Learned estimates of DFT results for known or invented materials:

Q: What does ML-r2SCAN meta-GGA give for cubic Ir1 Mn1 Rh1 Ti1 (F4̄3m, #216)?
A: The bare plasma frequency ωpl is 2.81 eV.

Q: What does ML-r2SCAN meta-GGA give for SrMn4Co6N4 (P3m1)?
A: The bare plasma frequency ωpl is 1.81 eV.

Q: What does ML-r2SCAN+rVV10 give for orthorhombic Bi2 C1 (Fmmm, #69)?
A: The bare plasma frequency ωpl is 5.15 eV.

Q: What does ML-r2SCAN meta-GGA give for Sr6Tl2Cd45Sn4 (Cmmm)?
A: The bare plasma frequency ωpl is 3.46 eV.

Task: estimate the ML-r2SCAN meta-GGA result for LaNi6Pt6 (Immm).
Answer: bare plasma frequency ωpl 3.61 eV

Task: estimate the ML-r2SCAN meta-GGA result for tetragonal Ag1 Mn1 Zn16 (I4/mmm, #139).
Answer: bare plasma frequency ωpl 5.83 eV

Task: estimate the ML-r2SCAN meta-GGA result for rhombohedral Au1 Ga1 Pd6 Y2 (R3̄m, #166).
Answer: bare plasma frequency ωpl 3.47 eV

Task: estimate the ML-r2SCAN meta-GGA result for orthorhombic In3 Ir1 Ta12 (Pmmm, #47).
Answer: bare plasma frequency ωpl 2.72 eV

Q: What does ML-r2SCAN+rVV10 give for ZrSc2CuAgSe8 (Cmmm)?
A: The bare plasma frequency ωpl is 2.76 eV.

Q: What does ML-r2SCAN meta-GGA give for orthorhombic Au1 In1 Y2 (Amm2, #38)?
A: The bare plasma frequency ωpl is 3.47 eV.

Q: What does ML-r2SCAN meta-GGA give for orthorhombic Co3 Nb2 Rh3 (Pmmm, #47)?
A: The bare plasma frequency ωpl is 3.97 eV.

Q: What does ML-r2SCAN meta-GGA give for orthorhombic ordered HfIn₀.₂₅Ga₀.₇₅ (Pmm2, #25)?
A: The bare plasma frequency ωpl is 3.87 eV.

Q: What does ML-r2SCAN meta-GGA give for Pu2Mg6Ga2Rh (R-3m)?
A: The bare plasma frequency ωpl is 2.19 eV.

Q: What does ML-r2SCAN meta-GGA give for triclinic Ag2 Zn9 Zr1 (P1̄, #2)?
A: The bare plasma frequency ωpl is 4.10 eV.

Task: estimate the ML-r2SCAN+rVV10 result for tetragonal Bi4 La1 Pd2 Y1 (P4mm, #99).
Answer: bare plasma frequency ωpl 4.34 eV

Task: estimate the ML-r2SCAN meta-GGA result for cubic Fe1 Pd2 Zn1 (Fm3̄m, #225).
Answer: bare plasma frequency ωpl 6.34 eV

Task: estimate the ML-r2SCAN+rVV10, from the Fermi surface result for tetragonal Bi5 Ta3 (P4/mmm, #123).
Answer: average plasma frequency 3.74 eV

Q: What does ML-r2SCAN meta-GGA give for tetragonal As1 Fe5 Y1 (P4/nmm, #129)?
A: The bare plasma frequency ωpl is 3.22 eV.

Q: What does ML-r2SCAN meta-GGA give for LiScMn5Ga8Rh4 (R-3m)?
A: The bare plasma frequency ωpl is 3.31 eV.

Task: estimate the ML-r2SCAN meta-GGA result for orthorhombic Ni2 Ru1 (Pnma, #62).
Answer: bare plasma frequency ωpl 3.69 eV

Task: estimate the ML-r2SCAN meta-GGA result for orthorhombic Ca3 La3 Pd1 Pt5 (Cmmm, #65).
Answer: bare plasma frequency ωpl 3.35 eV

Task: estimate the ML-r2SCAN meta-GGA result for cubic Ga1 Mn4 Se8 (F4̄3m, #216).
Answer: bare plasma frequency ωpl 2.07 eV

Q: What does ML-r2SCAN meta-GGA give for tetragonal Ag3 Se2 Te1 (P4̄, #81)?
A: The bare plasma frequency ωpl is 2.70 eV.

Q: What does ML-r2SCAN meta-GGA give for orthorhombic thorium tritelluride (Cmcm, #63)?
A: The bare plasma frequency ωpl is 4.86 eV.